Neural-network predictions (not first-principles results):

ML MoTe₂ contacted by HfTe₂ / ML-r²SCAN+rVV10 / unrelaxed interfacial cleavage energy: 0.27 J/m2
ML HfS₂ contacted by V (110) / ML-r²SCAN+rVV10 / unrelaxed interfacial cleavage energy: 2.86 J/m2
ML Bi₂Se₃ contacted by Sb (0001) / ML-r²SCAN+rVV10 / unrelaxed interfacial cleavage energy: 0.29 J/m2
ML BiOI contacted by NiSi₂ (110) / ML-r²SCAN+rVV10 / unrelaxed interfacial cleavage energy: 0.29 J/m2
monolayer BiOI on 1T-TaS2 / ML-r²SCAN+rVV10 / unrelaxed interfacial cleavage energy: 0.25 J/m2
ML MoSSe (S side down) contacted by PdBi₂ / ML-r²SCAN+rVV10 / unrelaxed interfacial cleavage energy: 0.40 J/m2
ML HfSe₂ contacted by TiC (100) / ML-r²SCAN+rVV10 / unrelaxed interfacial cleavage energy: 0.48 J/m2
monolayer PdSe2 on TiC(100) / ML-r²SCAN+rVV10 / unrelaxed interfacial cleavage energy: 0.98 J/m2
ML PtTe₂ contacted by Hf (101̄0) / ML-r²SCAN+rVV10 / unrelaxed interfacial cleavage energy: 2.96 J/m2
monolayer HfS2 on Au(100) / ML-r²SCAN+rVV10 / unrelaxed interfacial cleavage energy: 0.63 J/m2
ML MoSSe (S side down) contacted by HfN (100) / ML-r²SCAN+rVV10 / unrelaxed interfacial cleavage energy: 1.66 J/m2
ML PtSe₂ contacted by RuAl (110) / ML-r²SCAN+rVV10 / unrelaxed interfacial cleavage energy: 1.81 J/m2